At the ML-r²SCAN with hybrid band edges level, amorphous Zr0.7Nb0.3O2.15 on GaP (remark: a learned potential made the glass; this method failed a lab check) shows an electron barrier height of 0.5 eV. According to ML-HSE06+SOC, In0.75Ga0.25As/AlP on GaAs0.6875Sb0.3125(001) (remark: this method failed a lab check) has an electron barrier from In0.75Ga0.25As into AlP of 0.3 eV. At the ML-r²SCAN and r²SCAN+rVV10 level, monoclinic Rb2TeS4 (C2/m) shows an ε(0) of 11. At the ML-r²SCAN level, a (111)-oriented tetragonal Zr4NiGa surface (I422) shows a work function Φ of 3.8 eV. At the ML-HSE06+SOC level, the In0.8125Al0.125Ga0.0625As/InSb heterojunction on In0.25Al0.75Sb(001) (remark: this method failed a lab check) shows a hole barrier from In0.8125Al0.125Ga0.0625As into InSb of -0.6 eV. According to ML-r²SCAN, quasi-harmonic to first order, tetragonal calcium orthostannate (I4/mmm) has an αV/3 at 300 K (r2SCAN) of 12 10⁻⁶/K. According to ML-r²SCAN, tetragonal Zr4RuRh3 (P4/mmm) has a rigidity modulus of 35 GPa. At the ML-r²SCAN+U, with HSE06's ε∞ level, trigonal SrCoPuO6 (P-31c) shows an ε(0) of 13. According to ML-r²SCAN+rVV10, monoclinic K3TaO4 (P2/c) has a hole eff. mass of 9 mₑ. According to ML-r²SCAN, the c-BN(110)/TiGe2 interface has an interface energy of 3.0 J/m^2. At the ML-HSE06+SOC level, the Zn0.5625Cd0.4375S0.4375Se0.5625/Hg0.4375Zn0.5Mg0.0625S0.875Te0.125 heterojunction on Ge(110) (remark: this method failed a lab check) shows a hole barrier from Zn0.5625Cd0.4375S0.4375Se0.5625 into Hg0.4375Zn0.5Mg0.0625S0.875Te0.125 of -0.2 eV. According to ML-HSE, niobium at the zirconium position in tetragonal zirconium silicate (I41/a) (remark: further charges may be stable) has an acceptor ionization energy (1−/0) of 5.5 eV. According to an ML model of a dielectric-dependent hybrid+SOC, Ba0.5Pb0.5SnO3/Ba0.5Pb0.5TiO3 on K0.5Ag0.5Ta0.5Nb0.5O3(001) (remark: this method failed a lab check) has a hole barrier from Ba0.5Pb0.5SnO3 into Ba0.5Pb0.5TiO3 of -0.7 eV. At the ML-r²SCAN+U level, CaNiGe2O6 (P21/c) shows an average linear thermal expansivity at T = 300 K of 9 10⁻⁶/K. According to ML-r²SCAN, monoclinic Ga8Co4B4Pb3 (P2/m) has a formation energy of -0.1 eV/atom. According to ML-r²SCAN+rVV10, a-Si-Sr-Y-O (cation ratio Si:Sr:Y = 63:24:13) (remark: a learned potential made the glass) has a ΔE_form of -3.2 eV/atom.